a-Si0.54B0.3P0.09Ca0.07O1.825 by ML-DFT (r2SCAN) (remark: a learned potential made the glass) → static dielectric constant 4.35
LaGaAl2 [Amm2] by ML-DFT (r2SCAN) → energy of formation -0.50 eV per atom
film of crystalline Ta3HfN4 on HfSiO4 by ML-DFT (r2SCAN) (remark: a learned potential made the glass) → unrelaxed work of separation 0.71 J/m²
MoNbO5F [Pm, monoclinic] by ML-r2SCAN+rVV10 → predicted band gap 2.33 eV
ZrGe2/AlGaAs2(001) by ML-r2SCAN with HSE06 band edges (remark: this method failed a lab check) → electron barrier 0.89 eV
PuMg3Mn4Te9Se3 [P-1] by ML-r2SCAN+rVV10 → energy of formation -0.80 eV per atom
a-Ge5Sb27Se47Te21 by an ML model of a learned potential → density 5.20 g/cm³
AlScCu2O4 [P312, trigonal], Al_Cu–Cu_Al double antisite, charge: 0 by ML-DFT (r2SCAN) → energy to exchange two nearby atoms 3.60 eV